# Predictions of a model fitted to DFT for possibly hypothetical materials (not simulated directly)

Mg3SiS4(01-18) (space group No. 166) / ML-r²SCAN+rVV10 / ionization potential: 4.37 eV
Ca9Pb3Se4I12Br4 (space group P21/c) / ML-HSE06 / electronic permittivity: 4.35
LiBaAgSiO4 (space group No. 82), v(O)^0 defect, under oxygen-rich conditions / ML-r²SCAN / formation energy: 4.79 eV
LaInIr3 (space group No. 99), In–Ir exchange defect, charge: 0 / ML-r²SCAN / energy to exchange two nearby atoms: 1.11 eV
amorphous germanium-tellurium-selenium (19 at.% Ge, 31 at.% Te and 50 at.% Se) / ML-r²SCAN+rVV10 (remark: a learned potential made the glass) / density: 4.69 g/cm³
SrY5Ag6 (space group Cmmm), (010) surface / ML-LDA / work function: 3.29 eV
amorphous Si28.4Al4.6Ti2.1O59.1N5.8 / ML-r²SCAN (remark: a learned potential made the glass) / formation energy: -2.74 eV/atom
β-Al1.5Ga0.5O3/β-Al0.75In0.25GaO3 on β-AlIn0.5Ga0.5O3(010) / an ML model of a dielectric-dependent hybrid + spin-orbit coupling (remark: this method failed a lab check) / hole barrier from the first layer into the second: -0.15 eV
YPSe3 (space group No. 33) / ML-r²SCANh / electronic permittivity: 7.66
La3Al3Bi4 (space group No. 220) / ML-r²SCAN and r²SCAN+rVV10 / static dielectric constant: 33.5
CaLuTi3BN6 (space group Pmmm), (011) surface / ML-r²SCAN / work function: 2.69 eV
ZnIn7Ga8Sb16 (space group No. 183) / ML-HSE06 / predicted band gap: 0.00 eV
Rh10BP4 (space group No. 166) / ML-r²SCAN / predicted band gap: 0.00 eV
Cu3Au(111)–Si3N4(0001) (α-silicon nitride structure) interface / ML-r²SCAN+rVV10 with HSE06 band edges / electron barrier: 4.08 eV
C33H24N4 (space group P1) / ML-r²SCAN / shear modulus: 4.20 GPa
KNbSiO5 (space group No. 14), v(Si) defect / ML-DD-RSH-CAM (remark: further charges may be stable) / transition level above valence band (0/-1): 3.51 eV
PdSb (space group P63/mmc) / ML-r²SCAN+rVV10, quasi-harmonic to first order / mean linear thermal expansion at 300 K by r2SCAN: 12.3 10⁻⁶/K
Mg2CaPd3O6(111) (space group No. 69) / ML-r²SCAN / ionization potential: 4.58 eV
Sc4Al7In4N15 (space group Pmn21) / ML-r²SCAN / hole mass: 1.76 m_e
Cs3AlZn5Ga8Au (space group No. 160) / ML-r²SCAN / plasma frequency: 3.62 eV
CuSiO3 (space group No. 12) / ML-HSE06 / predicted band gap: 4.03 eV
Ba2ZnO2F2 (space group No. 64) / ML-r²SCAN / predicted band gap: 2.87 eV
Sr3MoN4 (space group No. 15) / ML-r²SCAN / bulk modulus: 67 GPa
Y2Pd4Sn3 (space group Cmce) / ML-r²SCAN / plasma frequency: 3.31 eV